Estimated by a model fitted to DFT

Ru(10-10)/K2S(111)
functional: ML-r2SCAN+rVV10
remark: this method failed a lab check: work of separation
work of separation: 0.87 J/m²

LaCd(100)/LaRh2(111)
functional: ML-r2SCAN+rVV10
work of separation: 2.78 J/m²

Cr3C2(001)/TiB2(10-12)
functional: ML-r2SCAN+rVV10
work of separation: 4.7 J/m²

monoclinic MoO2(10-1)/IrGe(011)
functional: ML-r2SCAN+rVV10
work of separation: 0.95 J/m²